Estimates, from a fitted model

# ML-estimated formation enthalpy [eV/atom]; ML-estimated bulk modulus K [GPa]
Ag0.92Co1.449Ni0.621S4 -0.42, 94
NaH2IO (Cmcm, No. 63) -1.20, 16.1
BiCaS4 -0.87, 44.7
SmGa -0.70, 63
Yb2Pt (Pnma, No. 62) -0.89, 60
TiH4 -0.17, 69
Co0.2Ru0.8Si (P2_13, No. 198) -0.58, 214
Rb2Ga2SnPdBr14 -1.12, 10.4